Machine-learning estimates, not calculations

* CoPt(001) [P4/mmm]/BaF2(110) [Fm-3m]: ML-estimated r2SCAN+rVV10 (remark: this method failed a lab check: work of separation) interfacial work of separation 0.5 J m-2
* NbSb2(001) [C2/m]/GeTe(110) [Fm-3m]: ML-estimated r2SCAN+rVV10 (remark: this method failed a lab check: work of separation) interfacial work of separation 1.7 J m-2
* Bi2Al4O9(100) [Pbam]/RuSi(110) [P2_13]: ML-estimated r2SCAN+rVV10 interfacial work of separation 0.6 J m-2
* BaCO3(001) [Pnma]/ZrS3(001) [P2_1/m]: ML-estimated r2SCAN+rVV10 interfacial work of separation 0.3 J m-2